Calculated results with some random noise added

According to approximate HSE, the Al-Al pair (Al_{Hf}–Al_{Hf}) in polar orthorhombic HfO₂ in Pca2₁, No. 29 (remark: the host may rearrange around Al_Hf–Al_Hf(0)) has a complex binding energy ((Al_{Hf}–Al_{Hf})[0] from Al_{Hf}[0] + Al_{Hf}[0], positive if bound) of 1.26 eV.